Values estimated by a neural network for materials that may not exist.

We ran ML-r²SCAN on a-La-Si-O-N (cation ratio La:Si = 60:40, N/(N+O) = 0.27) (remark: a learned potential made the glass) and found that its formation energy is -2.86 eV/atom. When amorphous Zn49Ge23W22In6 oxide is calculated with ML-r²SCAN (remark: a learned potential made the glass), the static relative permittivity εr is 11.4.